Surrogate-model predictions

{"formula": "SrPd5(10-10) deposited on ZnV2O6(10-1)", "xc": "ML-r2SCAN+rVV10", "remark": "this method failed a lab check: work of separation", "work of separation W_sep [J/m^2]": 1.49}
{"formula": "Ni3P(110) deposited on LiPb(11-20)", "xc": "ML-r2SCAN+rVV10", "work of separation W_sep [J/m^2]": 1.64}
{"formula": "Hf(10-10) deposited on ScPdSb(110)", "xc": "ML-r2SCAN+rVV10", "remark": "this method failed a lab check: work of separation", "work of separation W_sep [J/m^2]": 2.65}
{"formula": "CrB4(101) deposited on RaF2(111)", "xc": "ML-r2SCAN+rVV10", "remark": "this method failed a lab check: work of separation", "work of separation W_sep [J/m^2]": 1.35}